Estimated by a model fitted to DFT

| Crystal | Method | Remark | Work of separation W_sep [J m⁻²] |
|---|---|---|---|
| Cu (001)–BaSO₄ (100) interface | ML-predicted r2SCAN+rVV10 | this method failed a lab check: a work of adhesion's change between two substrates | 0.6 |
| ZnSiO₃ (100) [C2/c] covered by MgH₂ (101) [P4₂/mnm] | ML-predicted r2SCAN+rVV10 | - | 1.4 |
| Ga (010)–PdCoO₂ (011̄2) interface | ML-predicted r2SCAN+rVV10 | this method has passed no lab check, and failed one on pairs that react | 2.2 |
| P6/mmm TaB2(10-11) on Fm-3m PbSe(111) | ML-predicted r2SCAN+rVV10 | this method failed a lab check: work of separation | 0.6 |
| Sr (111)–V-terminated VB₂ (0001) interface | ML-predicted r2SCAN+rVV10 | this method has passed no lab check, and failed one on pairs that react | 1.9 |
| BeSe (110) [F4̄3m] covered by TaS₃ (101̄) [P2₁/m] | ML-predicted r2SCAN+rVV10 | this method failed a lab check: work of separation | 0.2 |
| Fm-3m NdTe(100) on P-6m2 GaSe(0001) | ML-predicted r2SCAN+rVV10 | this method failed a lab check: work of separation | 0.4 |
| MgGeAs₂ (110) [I4̄2d] covered by NbGe₂ (0001) [P6₂22] | ML-predicted r2SCAN+rVV10 | this method failed a lab check: work of separation | 1.5 |
| CuRhO₂ (101̄1) [R3̄m] covered by Al (111) [Fm3̄m] | ML-predicted r2SCAN+rVV10 | this method failed a lab check: work of separation | 3.1 |
| MgO (100) [Fm3̄m] covered by K₂PdCl₆ (100) [Fm3̄m] | ML-predicted r2SCAN+rVV10 | - | 0.3 |
| Ti₅Te₄ (110) [I4/m] covered by NiS (112̄0) [R3m] | ML-predicted r2SCAN+rVV10 | - | 1.1 |
| GaSe (0001) [P6̄m2] covered by Ti₆O (0001) [P3̄1c] | ML-predicted r2SCAN+rVV10 | this method failed a lab check: work of separation | 2.1 |
| Cr₃Si (100) [Pm3̄n] covered by In (110) [I4/mmm] | ML-predicted r2SCAN+rVV10 | - | 2.6 |
| PbSe (100) [Fm3̄m] covered by IrGe₄ (101̄1) [P3₁21] | ML-predicted r2SCAN+rVV10 | this method failed a lab check: work of separation | 0.8 |
| K₂SiF₆ (111) [Fm3̄m] covered by WC (101̄0) [P6̄m2] | ML-predicted r2SCAN+rVV10 | this method failed a lab check: work of separation | 0.3 |
| ZrNi₃ (101̄0) [P6₃/mmc] covered by Hf₂Si (101) [I4/mcm] | ML-predicted r2SCAN+rVV10 | - | 4.1 |
| BaMg₂P₂ (0001) [P3̄m1] covered by PdHg (110) [P4/mmm] | ML-predicted r2SCAN+rVV10 | this method failed a lab check: work of separation | 1.2 |
| GaAs (110) [F4̄3m] covered by SrTa₂O₆ (001) [Pnma] | ML-predicted r2SCAN+rVV10 | - | 0.6 |
| Hf (101̄0) [P6₃/mmc] covered by Pd₃B (010) [Pnma] | ML-predicted r2SCAN+rVV10 | - | 4.8 |
| PrBr₃ (101̄0) [P6₃/m] covered by SrPd₅ (101̄0) [P6/mmm] | ML-predicted r2SCAN+rVV10 | this method failed a lab check: work of separation | 0.7 |
| Zr₃Al₃C₅ (0001) [P6₃/mmc] covered by LaRh (010) [Cmcm] | ML-predicted r2SCAN+rVV10 | - | 2.1 |
| MgCu₂ (110) [Fd3̄m] covered by ScRh₃ (100) [Pm3̄m] | ML-predicted r2SCAN+rVV10 | - | 4 |
| Ni₃S₂ (213̄1) [R32] covered by Gd₂BiO₂ (101) [I4/mmm] | ML-predicted r2SCAN+rVV10 | - | 1.3 |
| Pt₂Si₃ (0001) [P6₃/mmc] covered by LiZn (111) [Fd3̄m] | ML-predicted r2SCAN+rVV10 | - | 2.3 |